Machine-learning estimates, not calculations

{"formula": "polar orthorhombic HfO2", "case": "N on interstitial sites carrying total charge +3", "xc": "ML-estimated r2SCAN", "activation energy for migration [eV]": 0.94}
{"formula": "4H-SiC", "sg": "P63mc", "case": "Mg on Si's site next to interstitial N", "xc": "ML-HSE06", "binding energy (attraction positive) for Mg_Si(-2) + N_i(0) → Mg_Si–N_i(-2) [eV]": 0.53}